# Neural-network predictions for materials that may not exist

ML-r2SCAN+rVV10 with HSE06 band edges run on tetragonal Hf5Te4 (110) contact on orthorhombic LaYO3 (110) (remark: this method failed a lab check) finished: Schottky barrier height for electrons = 2.31 eV
ML-DFT (r2SCAN) run on a-Ge50Ti22As19Si9 (remark: a learned potential made the glass) finished: ε(0) = 21.1
ML-HSE06+SOC run on junction between Cd0.6875Zn0.3125Se and Ga0.4375In0.5625As, strained to InP (001) (remark: this method failed a lab check) finished: valence band discontinuity ΔEv (positive if higher in the first layer) = -0.79 eV
ML-r2SCAN with HSE06's shift run on amorphous Al54Mg46 oxynitride with 30% N (remark: a learned potential made the glass; this method failed a lab check) finished: predicted optical band gap Eg from the Tauc plot = 3.83 eV
ML-r2SCAN+U and HSE06 run on CoMnIO6 (space group No. 163) finished: optical dielectric constant = 4.28
ML-r2SCAN+rVV10 run on cubic Ba2MgWO6 (100) on top of orthorhombic ScAlN2 (100) [wurtzite (11-20)] (remark: this method failed a lab check) finished: interface separation energy = 2.19 J/m2
ML-DFT (r2SCAN) run on BiFe2InO6 (space group R3), (11-20) surface, from the bulk band edges finished: E_vac − E_VBM = 6.15 eV
ML-r2SCAN+rVV10 run on Bi (0001)/Sr-terminated SrHfO3 (010) (remark: this method failed a lab check) finished: work of interfacial separation per unit area = 0.36 J/m2